{"compound": "amorphous As oxynitride with 12% N", "method": "ML-r2SCAN", "remark": "a learned potential made the glass", "formation energy E_f [eV atom⁻¹]": -1.60}
{"compound": "a-As₄₄S₄₀Se₁₆", "method": "ML-r2SCAN+D3", "remark": "a learned potential made the glass", "formation energy E_f [eV atom⁻¹]": -0.04}
{"compound": "a-Te₅₇Si₁₇As₁₅Se₁₁", "method": "ML-r2SCAN+D3", "remark": "a learned potential made the glass", "formation energy E_f [eV atom⁻¹]": 0.01}
{"compound": "amorphous Si63Al37 oxynitride with 14% N", "method": "ML-r2SCAN", "remark": "a learned potential made the glass", "formation energy E_f [eV atom⁻¹]": -2.66}
{"compound": "a-Si₀.₇₈Al₀.₀₉Y₀.₀₇Ti₀.₀₆O₁.₇₈N₀.₀₉", "method": "ML-r2SCAN", "remark": "a learned potential made the glass", "formation energy E_f [eV atom⁻¹]": -2.88}
{"compound": "amorphous Ge94Ti6 oxynitride with 23% N", "method": "ML-r2SCAN", "remark": "a learned potential made the glass", "formation energy E_f [eV atom⁻¹]": -1.74}
{"compound": "a-Si₀.₆₄Y₀.₂₄Ti₀.₁₂O₁.₀₂N₀.₅₇", "method": "ML-r2SCAN", "remark": "a learned potential made the glass", "formation energy E_f [eV atom⁻¹]": -2.43}
{"compound": "a-Si0.59Sr0.29Al0.12O1.326N0.216", "method": "ML-r2SCAN", "remark": "a learned potential made the glass", "formation energy E_f [eV atom⁻¹]": -2.81}
{"compound": "amorphous As21Ga16Ge13Te31S19", "method": "ML-r2SCAN+D3", "remark": "a learned potential made the glass", "formation energy E_f [eV atom⁻¹]": -0.16}
{"compound": "a-SiO₂-SrO-Sc₂O₃-Al₂O₃ (molar ratio 45.3:38.4:8.7:7.6)", "method": "ML-r2SCAN", "remark": "a learned potential made the glass", "formation energy E_f [eV atom⁻¹]": -3.24}
{"compound": "a-Si₀.₇Sc₀.₁₅Y₀.₁₅O₁.₀₆N₀.₅₂", "method": "ML-r2SCAN", "remark": "a learned potential made the glass", "formation energy E_f [eV atom⁻¹]": -2.48}
{"compound": "a-As₄₃Te₄₀Se₁₇", "method": "ML-r2SCAN+D3", "remark": "a learned potential made the glass", "formation energy E_f [eV atom⁻¹]": 0.09}